Q: What does ML-DFT-r2SCAN give for monoclinic In2GaSbN4 (#5)?
A: The gap slope with pressure is 6 meV/GPa.

Q: What does ML-DFT-r2SCAN give for rhombohedral Ag4Hf7S16 (#160)?
A: The gap slope with pressure is -44 meV/GPa.

Q: What does ML-r2SCAN+rVV10 give for K6Rb2NbF18 (Cc)?
A: The gap slope with pressure is -13 meV/GPa.

Q: What does ML-DFT-r2SCAN give for trigonal BiGaV2O8 (#164)?
A: The gap slope with pressure is 13 meV/GPa.

Task: estimate the ML-r2SCAN+U result for orthorhombic Sn3Mn2O7 (#63).
Answer: gap slope with pressure 0 meV/GPa

Task: estimate the ML-r2SCAN+rVV10 result for orthorhombic Cs3Rb3SrTl2Te5 (#38).
Answer: gap slope with pressure -39 meV/GPa

Task: estimate the ML-DFT-r2SCAN result for LaSe2F (P21/c).
Answer: gap slope with pressure -49 meV/GPa

Task: estimate the ML-DFT-r2SCAN result for orthorhombic Ta2Pd3Se8 (#55).
Answer: gap slope with pressure -68 meV/GPa

Task: estimate the ML-DFT-r2SCAN result for TlPbZrNbO6 (R3m).
Answer: gap slope with pressure -26 meV/GPa

Q: What does ML-DFT-r2SCAN give for triclinic Gd3Sm5O12 (#1) (remark: 4f levels left out)?
A: The gap slope with pressure is 15 meV/GPa.

Q: What does ML-DFT-r2SCAN give for rhombohedral Zr2ZnPbO6 (#146)?
A: The gap slope with pressure is -8 meV/GPa.

Q: What does ML-DFT-r2SCAN give for CaVO(AsO4) (P21)?
A: The gap slope with pressure is -11 meV/GPa.

Task: estimate the ML-DFT-r2SCAN result for tetragonal Zr2Ni2InSb (#122).
Answer: gap slope with pressure 5 meV/GPa

Q: What does ML-DFT-r2SCAN give for Ba5Tl2Bi3Cl8F17 (P-1)?
A: The gap slope with pressure is 9 meV/GPa.

Task: estimate the ML-DFT-r2SCAN result for tetragonal RaBa12O6(O2)7 (#139).
Answer: gap slope with pressure -12 meV/GPa

Task: estimate the ML-r2SCAN+rVV10 result for triclinic P22H26N4O4 (#2).
Answer: gap slope with pressure -132 meV/GPa